crystal  space group  case  method  remark  result
interface of ZnSTe (93.75% Te) with InAlAs (31.25% In), coherently strained to (110)-oriented InP  -  -  ML-HSE06 + SOC  this method failed a lab check  conduction band offset E$_{c}$(In$_{0.3125}$Al$_{0.6875}$As) − E$_{c}$(ZnS$_{0.0625}$Te$_{0.9375}$) -0.58 eV
interface of GaAsSb (56.25% Sb) with AlAsSb (43.75% Sb), coherently strained to (001)-oriented In$_{0.25}$Al$_{0.75}$As  -  -  ML-HSE06 + SOC  this method failed a lab check  valence band offset E$_{v}$(GaAs$_{0.4375}$Sb$_{0.5625}$) − E$_{v}$(AlAs$_{0.5625}$Sb$_{0.4375}$) 0.58 eV
Sr2CdZnS4  I-42m  (102) surface, from the bulk band edges  ML-r2SCAN  -  ionisation energy 5.10 eV
AuIn$_{2}$ deposited on Si(001), with B segregated at the interface  -  -  ML-r2SCAN  -  interface energy E$_{int}$ 1.04 J m-2
nitrogen in copper at 850 K  -  -  ML-r2SCAN  -  segregation free energy at grain boundaries (ΔF$_{seg}$) -0.57 eV
amorphous B$_{0.86}$La$_{0.14}$O$_{x}$N$_{y}$ (N/(N+O) = 0.49)  -  -  ML-r2SCAN+rVV10  a learned potential made the glass  Young's modulus of elasticity 83 GPa
CClF$_{3}$  Cmc2$_{1}$, no. 36  vacant carbon site (VC)  ML-HSE06  further charges may be stable  (0/−) charge transition level above the VBM 4.18 eV
MgHf2Ir3  P4/mmm  -  ML-r2SCAN  -  E$_{form}$ -0.90 eV/atom
Y2SnBi  Cmcm  -  ML-r2SCAN  -  E$_{form}$ -0.97 eV/atom
SrFeGe$_{2}$O$_{6}$  C2/c, no. 15  (1 1 0)-oriented surface  ML-RPBE  -  nitrogen adsorption energy calculated with the RPBE functional 1.82 eV
interface of La$_{0.5}$Y$_{0.5}$ScO$_{3}$ with CaZrO$_{3}$, coherently strained to (001)-oriented BaHf$_{0.25}$Ti$_{0.75}$O$_{3}$  -  -  an ML model of a dielectric-dependent hybrid + SOC  this method failed a lab check  valence band offset E$_{v}$(La$_{0.5}$Y$_{0.5}$ScO$_{3}$) − E$_{v}$(CaZrO$_{3}$) 0.53 eV
BaTl on amorphous ZrO2  -  -  ML-r2SCAN  a learned potential made the glass; this method failed a lab check  EWF 3.54 eV
PdGe$_{4}$  P4$_{2}$/m, no. 84  (1 1 1)-oriented surface  ML-r2SCAN  -  surface formation energy 0.67 J m-2
BaPd(CO3)2  R-3  at 300 K  ML-r2SCAN  -  k$_{L}$ (no isotope scattering) 1.93 W/(m·K)
GeSe(100)/RbHoS$_{2}$(0001)  -  -  ML-r2SCAN+rVV10 with HSE06 band edges  4f levels left out  valence band offset E$_{v}$(GeSe) − E$_{v}$(RbHoS$_{2}$) -0.92 eV
NaTh3Se4  P63mc  (0001) surface  ML-r2SCAN+rVV10  -  surface formation energy 0.65 J m-2